# Output of a DFT surrogate for known or invented materials (not simulated directly)

| compound | space group | functional | formation energy [eV atom⁻¹] |
|---|---|---|---|
| Cu4 O8 Sr3 | Ibam, no. 72 | ML-r2SCAN+U | -1.7 |
| Ce1 Cs2 S6 Y2 | C2/m, no. 12 | ML-r2SCAN+rVV10 | -2.1 |
| Ce5Pu5Sc2Ga4C7I | R-3m | ML-DFT-r2SCAN | -0.6 |
| C5H9NO2PbS | P21, no. 4 | ML-r2SCAN+rVV10 | -0.4 |